Within ML-r2SCAN+rVV10, 1L Bi₂Se₃/Al (100) is found to have an unrelaxed interfacial cleavage energy of 0.6 J m-2.